Estimates, from a fitted model

For each compound: ML-estimated band gap [eV]; ML-estimated highest phonon frequency [wavenumbers]; ML-estimated formation energy [eV/at.]; ML-estimated atomic volume [Å³ per atom]
Ti$_2$V$_2$ZnO$_{10}$ is 2.45 945 -2.66 12.05
hexagonal Y$_3$AgGeS$_7$ (P6$_3$, no. 173) is 2.58 425 -1.64 20.8
Ag$_6$PSe$_5$Cl is 1.59 398 -0.24 22.9
orthorhombic KBi$_3$Se$_5$ (Pnma, no. 62) is 0.56 170 -0.51 29.7
Pb$_{0.95}$Ba$_{0.05}$S is 0.59 88.0 -0.58 26.5
Cs2PtI5.5Cl0.5O18 is 2.49 866 -0.59 17.01
CsHf$_{0.3}$W$_{1.7}$O$_6$ is 3.45 1003 -2.43 15.77
KAsS$_2$ is 2.23 396 -0.73 27.6
C2N1.98NiO2P0.02 is 3.43 2469 -0.49 12.23
As1.96P0.04O5 is 4.01 1065 -1.38 12.09
ZnW0.44Mo0.56S4 is 2.05 510 -0.63 23.4
Li$_2$Sc$_2$SiS$_6$ is 2.85 546 -1.69 19.47
Zn$_{0.9}$Cd$_{0.1}$Sb is 0.57 198 -0.09 25.1
Se0.95S0.05O is 3.15 819 -0.61 18.57
NaSc(IO3)4 is 4.41 830 -0.99 15.08
Tl(AsSe$_2$)$_2$ is 1.35 270 -0.21 26.6
Zn$_{0.92}$Ca$_{0.08}$O is 3.29 587 -1.90 12.37
Cr2FeLiO8 is 1.53 941 -1.78 12.54
Rb$_4$SnBr$_6$ is 3.52 140 -1.67 38.2
RbInS2Rh6O15 is 1.72 915 -1.26 12.48
NaBi(Te$_2$O$_5$)$_2$ is 3.38 763 -1.25 15.86
AgGaIr$_4$S$_8$ is 0.93 424 -0.50 17.70
Rb10Y3Ag3Pb2Cl30 is 3.15 311 -1.92 30.2
Ba$_6$Ga$_2$GeSe$_{11}$ is 2.11 290 -1.68 29.8